Estimates for ideal, clean interfaces

Calculations on KCl(110) covered by MoO3(100) with estimated r2SCAN+rVV10 yield a work of separation of 0.2 J/m^2. With estimated r2SCAN+rVV10, we obtain for I-42d CuInSe2(101) on R-3m NaScO2(0001) a work of separation of 0.53 J/m^2. With estimated r2SCAN+rVV10, we obtain for MoSi2(001) covered by V6Si5(010) a work of separation of 3.32 J/m^2. Calculations on Al3Sc(111) on Ta2O5(100) (B-type pentoxide structure) with estimated r2SCAN+rVV10 (remark: this method failed a lab check: a work of adhesion's change between two substrates) yield a work of separation of 1.32 J/m^2. Calculations on CuPd(110) on Ti-ended TiB2(0001) (aluminium diboride structure) with estimated r2SCAN+rVV10 (remark: this method has passed no lab check, and failed one on pairs that react) yield a work of separation of 4.93 J/m^2. With estimated r2SCAN+rVV10, we obtain for Cu2ZnGeS4(001) covered by CoPt(001) (remark: this method failed a lab check: work of separation) a work of separation of 2.36 J/m^2. Calculations on YPt3(100) covered by CoAl(100) with estimated r2SCAN+rVV10 yield a work of separation of 5.88 J/m^2. With estimated r2SCAN+rVV10, we obtain for Pm-3m ErMg(110) on Pnma Ni2Ge(100) a work of separation of 3.19 J/m^2.